Machine-learning estimates, not calculations

Compound, Space group, Case, Theory, Result
ZrSiO4, -, "mobile interstitial S in charge state -2, zircon-type", ML-estimated HSE06, diffusion barrier 0.35 eV
ZrO2, P42/nmc, "N_O–V_O pair carrying total charge -1, tetragonal", estimated r2SCAN, migration enthalpy 2.32 eV
WSe2, P63/mmc, "Pt(i) with charge 0, bulk 2H", ML-estimated r2SCAN, hopping barrier for long-range diffusion 1.2 eV
NiSi2, -, "Sr on the Ni site paired with a Ni vacancy, fluorite-type", estimated r2SCAN, long-range migration barrier 3.05 eV
CaF2, Fm-3m, "Mo_Ca–V_Ca complex in the -2 charge state, fluorite-type", ML-HSE06, migration barrier 2.29 eV
zinc-blende BAs, -, "interstitial vanadium diffusion, q = +2", ML-predicted HSE06, migration barrier 2.85 eV
zinc-blende ZnSe, -, Ru atom at an interstitial site with charge +4, ML-predicted HSE06, migration barrier 1.49 eV
BeO, P63mc, "interstitial Ti atoms [+4], wurtzite", ML-predicted r2SCAN, energy barrier for diffusion (excluding formation) 2.29 eV
In2O3, -, "Fe on interstitial sites in the +1 charge state, bixbyite", ML-predicted HSE06, kinetic barrier to long-range diffusion 0.64 eV
SiC, -, "Bi_Si-V_Si pair carrying total charge +2, 3C", surrogate r2SCAN, diffusion barrier 6.6 eV
SnO2, P42/mnm, "diffusing Br interstitials in charge state -1, rutile", estimated r2SCAN, migration barrier 0.32 eV
Y2O3, -, "+1 state of Ti_i, bixbyite", ML-estimated r2SCAN, energy barrier for diffusion (excluding formation) 1.83 eV
C, -, "substitutional Sb on the C sublattice diffusing with a C vacancy with charge -2, diamond-cubic", estimated r2SCAN, energy barrier for diffusion (excluding formation) 9.12 eV
HfO2, -, "diffusing Sr interstitials in charge state +2, monoclinic", estimated r2SCAN, energy barrier for diffusion (excluding formation) 2.45 eV
BN, F-43m, "diffusing Pd interstitials, q = 0, zinc-blende", ML-predicted HSE06, migration barrier 1.07 eV
HfSiO4, I41/amd, "mobile interstitial Fe, q = +2, zircon-type", ML-estimated r2SCAN, hopping barrier for long-range diffusion 0.59 eV